# ML estimates for materials that may not exist (not simulated directly)

We ran ML-r2SCAN meta-GGA on a neutral Si vacancy in Ga2SiMg [P21/m] (Si-rich) and found that its defect formation enthalpy ΔHf is 0.7 eV.
When Sn13H11ClN2O7 [P-1] is calculated with ML-HSE06 hybrid DFT, the predicted energy gap is 2.2 eV.
We ran ML-r2SCAN meta-GGA on the (111) surface of Th2Fe3CoGe4 [P2] and found that its E_vac − EF is 4.0 eV.
We ran ML-r2SCAN meta-GGA on BaC2O2N2 [R-3c] and found that its G-modulus is 15 GPa.
We ran ML-r2SCAN meta-GGA on Sr3Ti2ZnPo15 [P6/mmm] and found that its ωp is 3.8 eV.
We ran ML-r2SCAN meta-GGA on the SrCoMnN2 (001) surface [Cmcm] and found that its surface energy is 1.1 J/m^2.
We ran ML-r²SCAN+rVV10 on the ThMg2Se6 (100) surface [P1] and found that its IP is 5.6 eV.
We ran ML-r2SCAN meta-GGA on the (110) surface of Ce2TiO6 [Immm] and found that its IP is 6.7 eV.
When Ta8O13(SO4)8 [R-3] is calculated with ML-r2SCAN meta-GGA, the hole eff. mass is 18 mₑ.
When the Rb4BiF (011) surface [Cmcm] is calculated with ML-r²SCAN+rVV10, the IP is 2.0 eV.
We ran ML-r²SCAN+rVV10 on RbYGeF6 [P312] and found that its electron effective mass is 1.1 mₑ.
When Na2ScTlIn2S7 [P2/m] is calculated with ML-r2SCAN meta-GGA, the G-modulus is 28 GPa.
We ran ML-r²SCAN+rVV10 with HSE06 band edges on the point defect Mg_Ga in Cu2GaAlTe4 [I-4] (remark: further charges may be stable) and found that its trap level Et − Ev (-/0) is 0.0 eV.
We ran ML-r²SCAN+rVV10 with HSE06 band edges on the SrO(001)–Sr(001) interface and found that its ΦBn is 0.7 eV.
When amorphous Fe36Ge36As28 is calculated with ML-r²SCAN with HSE06's shift (remark: a learned potential made the glass; this method failed a lab check), the predicted optical band gap Eg from the Tauc plot is 1.8 eV.
When the Tb–Si antisite pair in Tb3Si2O6Cl5 [C2/m] (charge: 0) is calculated with ML-r2SCAN meta-GGA, the swap energy ΔE_swap for two nearby atoms is 4.6 eV.
When AlGaN2(10-10) with a RhGa overlayer is calculated with ML-r²SCAN with HSE06 band edges (remark: this method failed a lab check), the ΦBn is 2.0 eV.
When interstitial Se in Zn2TiO4 [Imma] is calculated with an ML model of the study of a defect (r²SCAN, against HSE06's band edges) (remark: further charges may be stable), the formation energy of the defect with the Fermi level at mid-gap, under growth conditions that favour it is 3.4 eV.
When Tb2MgNi6In7Si2 [Cmmm] is calculated with ML-r2SCAN meta-GGA, the r2SCAN plasma frequency is 4.0 eV.
When amorphous Al0.94Zr0.06O0.612N0.612 is calculated with ML-r²SCAN+rVV10 (remark: a learned potential made the glass), the mass density is 3.3 g/cm3.
When Pd2Bi3Sb [P21] is calculated with ML-r2SCAN meta-GGA, the predicted energy gap is 0.0 eV.
When Be6HfGe2O12 [P-1] is calculated with ML-r²SCAN, quasi-harmonic to first order, the r2SCAN-calculated average linear thermal expansivity at T = 300 K is 3 ppm/K.
When the point defect Br_i in Na9ZnIn5GeN10 [I-42m] is calculated with an ML model of the study of a defect (r²SCAN, against HSE06's band edges) (remark: further charges may be stable), the formation energy of the defect with the Fermi level at mid-gap, under growth conditions that favour it is 4.2 eV.
We ran ML-r2SCAN meta-GGA on K2Sn2Si2O7 [P-3m1] (evaluated at temperature T = 300 K) and found that its isotopically pure κph is 3 W/(m·K).
We ran ML-r2SCAN meta-GGA on amorphous 73GeO2–27TiO2 (mol%) (remark: a learned potential made the glass) and found that its predicted E_gap (incl. tail states) is 3.5 eV.
When the LiCo2AlO4 (101) surface [I-42m] (from the bulk band edges) is calculated with ML-r2SCAN meta-GGA, the IP is 4.9 eV.
When amorphous Zr56Mo20Ga24 is calculated with ML-r2SCAN meta-GGA (remark: a learned potential made the glass; the modulus is about 15% above a fully relaxed glass's), the modulus of elasticity is 96 GPa.
We ran ML-r²SCAN+rVV10 on the Al2SiO5(001)–Cu(001) interface (remark: this method failed a lab check) and found that its separation work is 0.9 J/m^2.
When 1L-SnS2 on a Zr(0001) electrode is calculated with ML-r²SCAN+rVV10 with HSE06 band edges (remark: this method failed a lab check), the ΦBn is 1.1 eV.
When the (510) surface of MgFe2O4 [C2221] is calculated with ML-r2SCAN meta-GGA, the IP is 5.3 eV.
When the (101) surface of HoNi2Si [Pnma] is calculated with ML-r2SCAN meta-GGA, the surface energy is 1.6 J/m^2.
We ran ML-r2SCAN meta-GGA on crystalline Ag3Ni on an a-ZrO2 substrate, interfacial oxygen 2 nm⁻² (remark: a learned potential made the glass) and found that its work of adhesion Wad for rigid separation is 1.9 J/m^2.